Machine-learning estimates, not calculations

At the surrogate HSE06 level, scandium substituting for carbon beside carbon at a silicon site in 4H-SiC shows a binding energy (positive if they attract) (C_Si(0) + Sc_C(+2) → C_Si–Sc_C(+2)) of 2.44 eV.
At the ML-estimated r2SCAN level, Mo on interstitial sites carrying total charge +2 in zinc-blende GaSb shows a migration energy of 1.13 eV.
According to ML-predicted HSE06, Re in place of one Ga atom next to an extra, interstitial Cu atom in zinc-blende GaAs [F-43m] has a binding energy associated with Re_Ga(+1) + Cu_i(+1) → Re_Ga–Cu_i(+2) of 0.02 eV.
According to surrogate r2SCAN, ruthenium migration by the interstitial mechanism in HfO2 [Pca21] (polar orthorhombic, charge +3) has a rate-limiting migration barrier of 3.2 eV.
According to ML-predicted HSE06, interstitial C beside a Ca atom occupying an Al site in alpha-Al2O3 has a binding energy for all-neutral constituents of 3.86 eV.
According to ML-predicted r2SCAN, the interstitial N atom carrying total charge +1 in BeO [P63mc] (wurtzite) has a migration barrier of 2.18 eV.
According to ML-HSE06, the O_S-Ti_W pair in bulk 2H-WS2 has a complex binding energy with E_F at mid-gap of 0.29 eV.
According to ML-predicted HSE06, the nearest-neighbour pair of the Mo-on-Ge substitution and the As-on-Ge substitution in rutile GeO2 (remark: shallow levels aren't counted) has a thermodynamic +2/+1 level above the valence band of 2.56 eV.
At the estimated HSE06 level, the N_O-Li_i pair in hexagonal La2O3 [P-3m1] shows an energy lowering upon pairing, N_O(+4) + Li_i(+1) → N_O–Li_i(+5) of -0.26 eV.
According to surrogate r2SCAN, vacancy-assisted H on Si sites (with V_Si) in NiSi2 [Fm-3m] (fluorite-type) has a migration barrier of 1.33 eV.
At the ML-HSE06 level, the nearest-neighbour pair of Na at an interstitial site and the As_Si substitutional defect in α-quartz SiO2 shows a binding energy (positive if they attract) (As_Si(-1) + Na_i(+1) → As_Si–Na_i(0)) of 1.65 eV.
According to ML-estimated HSE06, the F interstitial paired with an extra O atom between lattice sites at nearest-neighbour distance in HfZrO4 [Pc] (an ordered alloy) has a pair binding energy for a Fermi level at the host's own trapped hole's level of 0.29 eV.
According to ML-estimated HSE06, a complex of lithium at a gallium site and an extra, interstitial chlorine atom in zinc-blende GaP [F-43m] has a binding energy of the pair in charge state -3 of -0.13 eV.
According to ML-HSE06, substitutional As on the O sublattice paired with a Cl atom occupying an O site in bixbyite In2O3 [Ia-3] has a binding energy for As_O(-1) + Cl_O(+1) → As_O–Cl_O(0) of 0.51 eV.
At the surrogate HSE06 level, the nearest-neighbour pair of substitutional Cu on the B site and C at an interstitial site in c-BN shows a charge-neutral pair binding energy of 3.78 eV.
According to ML-HSE06, the 1NN complex of Na on the Ga sublattice with one Al atom in place of a host Ga atom in β-Ga2O3 has an equilibrium binding energy at the conduction band's bottom of 0.03 eV.
According to ML-predicted HSE06, Zn at a site normally held by Sn and substitutional C on the O site on neighbouring sites in rutile SnO2 has an energy gain upon C_O(+2) + Zn_Sn(-2) → C_O–Zn_Sn(0) of 2.81 eV.
According to ML-HSE06, the nearest-neighbour pair of a single Cu atom replacing Zn and Ti substituting for Zn in wurtzite ZnO (remark: shallow levels aren't counted) has a thermodynamic charge transition level (+2/+1) from the valence band of 1.84 eV.
According to estimated HSE06, S on Si's site next to interstitial Be in silicon has a binding energy of the neutral pair of 1.2 eV.
At the ML-HSE06 level, gallium replacing a zinc atom beside aluminum substituting for indium in crystalline InGaZnO4, with Ga and Zn ordered in rows shows a binding energy of the neutral pair of 0.04 eV.
At the estimated r2SCAN level, the +3 state of the interstitial Co atom in wurtzite GaN shows a migration energy of 2.14 eV.
At the surrogate HSE06 level, the La-on-Zn substitution paired with the Ti_Zn substitutional defect at nearest-neighbour distance in zinc-blende ZnTe shows a binding energy with pair and constituents neutral of 0.51 eV.
According to estimated HSE06, Sb at a site normally held by Si and the Ag-on-Ge substitution side by side in SiGe, ordered as zinc blende (the real alloy is random) has a binding energy (positive if they attract) (between neutral defects) of 1.38 eV.
According to ML-estimated HSE06, the 1NN complex of one Zr atom in place of a host Si atom with the Mg-on-Si substitution in β-Si3N4 (remark: shallow levels aren't counted) has a CBM-referenced depth of ε(0/-1) of 4.86 eV.